Predictions of a model fitted to DFT (not first-principles results):

According to ML-DFT (r2SCAN), a neutral tellurium vacancy in triclinic AuGe15Te8Se8 (space group P1, No. 1) (in the tellurium-rich limit) has a formation energy of 0.91 eV.
At the ML-DFT (r2SCAN) level, orthorhombic Ba4Ag (space group Fdd2, No. 43) shows a formation energy of -0.08 eV per atom.